tin nitride (Fd-3m), H(i) center, in the growth regime where the defect forms most readily by ML-r2SCAN with HSE06 band edges (remark: further charges may be stable) => midgap formation energy 0.2 eV
Hf3Zn3LuF21 (C2/c), V(Zn) center, in the growth regime where the defect forms most readily by ML-r2SCAN with HSE06 band edges (remark: further charges may be stable) => midgap formation energy -0.4 eV